Estimated by a model fitted to DFT

When K_C bound to a nearest-neighbour C vacancy in the +1 charge state in diamond is calculated with ML-predicted HSE06, the diffusion barrier is 8.62 eV.

We ran ML-HSE06 on the interstitial S atom in the 0 charge state in zinc-blende AlAs and found that its long-range migration barrier is 1.13 eV.

When interstitially diffusing Ca, q = +2 in SiC (3C) is calculated with surrogate HSE06, the activation energy for migration is 2.3 eV.

When C on O moving with a neighbouring V_O [+2] in HfSiO4 (zircon-type) is calculated with surrogate r2SCAN, the hopping barrier for long-range diffusion is 2.26 eV.